Estimates, from a fitted model

Columns: ML-estimated band gap [eV]; ML-estimated formation enthalpy [eV/atom]; ML-estimated Young's modulus [GPa]
Cs<sub>5</sub>SnSb<sub>3</sub>: 0.80, -0.56, 15.7
Sr<sub>2</sub>Nb<sub>6</sub>Te<sub>2</sub>O<sub>21</sub>: 3.21, -2.6, 126
RbSmCdSe<sub>3</sub>: 2.43, -1.5, 39.1
CrBi<sub>2</sub>Br<sub>2</sub>O<sub>11</sub>: 2.68, -0.68, 49.6
NaB<sub>5</sub>CoO<sub>9</sub>: 3.55, -2.5, 105
Pb0.9Ag0.1Se: 0.39, -0.47, 53
Cs<sub>9</sub>Bi<sub>13</sub>S<sub>24</sub>: 1.31, -0.72, 35.1
Bi<sub>0.7</sub>Dy<sub>0.3</sub>O<sub>4</sub>V: 2.61, -2.3, 98
RbH<sub>3</sub>S<sub>2</sub>O<sub>6</sub>: 6.59, -1.3, 21.4
KTa0.62Nb0.38O3: 3.29, -2.9, 253
Sc<sub>2</sub>Te<sub>4</sub>Se<sub>11</sub>: 0.98, -0.55, 34.5
YbMgO<sub>3</sub>: 3.40, -3.2, 210
Ho<sub>3</sub>InCoS<sub>7</sub>: 1.44, -1.7, 82
Ca<sub>2</sub>SnTe<sub>4</sub>: 0.78, -1.1, 32.5
Al<sub>0.9</sub>In<sub>0.1</sub>As: 2.22, -0.55, 99
Al<sub>0.84</sub>Ga<sub>0.16</sub>N: 5.43, -1.5, 304
Si<sub>1.9</sub>Cu<sub>0.1</sub>S<sub>3</sub>: 2.24, -0.69, 31.8
K<sub>2</sub>CdSb<sub>0.9</sub>Bi<sub>0.1</sub>S<sub>4</sub>H: 2.46, -0.8, 25.2
Li<sub>2.05</sub>Mn<sub>0.98</sub>Sn<sub>0.9405</sub>Ge<sub>0.0495</sub>Se<sub>4</sub> (I-42m, no. 121): 1.88, -0.9, 36.7
Rb<sub>2</sub>TeBr<sub>5.95</sub>Cl<sub>0.05</sub>: 2.04, -1.2, 18.6
LaAg<sub>7</sub>GeS<sub>7</sub>: 1.63, -0.55, 40.4
Ca<sub>6</sub>La<sub>2</sub>Zr<sub>4</sub>O<sub>17</sub>: 5.56, -3.6, 183
Pb<sub>0.8</sub>Sr<sub>0.2</sub>S: 1.19, -0.9, 71
Cs<sub>2</sub>RbSbCl<sub>6</sub>: 3.23, -1.8, 17.6